Machine-learning estimates, not calculations

Task: estimate the ML-predicted HSE result for tungsten at the hafnium position next to scandium at the hafnium position in ferroelectric orthorhombic hafnia (remark: shallow levels aren't counted).
Answer: acceptor level (-/0) above E_v 3.67 eV